WZrCu6S8 (space group F-43m) was studied in ML-r²SCAN, where its electron effective mass equals 1.89 electron masses.
Cd4AlPTe4 (space group P-421m) was studied in ML-r²SCAN+rVV10, where its electron effective mass equals 0.121 electron masses.
Within ML-r²SCAN+rVV10, C22H12N4 (space group P-1) is found to have an electron effective mass of 3.7 electron masses.
Within ML-r²SCAN, Yb3K2CsGe3S12 (space group Cm) is found to have an electron effective mass of 31 electron masses.
NaMg30AlO32 (space group P4/mmm) was studied in ML-r²SCAN+U, where its electron effective mass equals 0.38 electron masses.
H15C7N3Cl4 (space group P21) was studied in ML-r²SCAN+rVV10, where its electron effective mass equals 6.1 electron masses.
B6AsP5 (space group P3m1) was studied in ML-r²SCAN, where its electron effective mass equals 0.36 electron masses.
Within ML-r²SCAN+U, CaSi2VO7 (space group C2) is found to have an electron effective mass of 8.0 electron masses.
Within ML-r²SCAN+rVV10, Ge28H16Cu2FeN12 (space group P-1) is found to have an electron effective mass of 0.97 electron masses.
Within ML-r²SCAN+rVV10, LiSnBr3 (space group Cmc21) is found to have an electron effective mass of 0.80 electron masses.
Ti2Zn3Sn3TeO14 (space group P43212) was studied in ML-r²SCAN, where its electron effective mass equals 1.12 electron masses.
Within ML-r²SCAN+U, Ti3NiMgO8 (space group R-3m) is found to have an electron effective mass of 2.36 electron masses.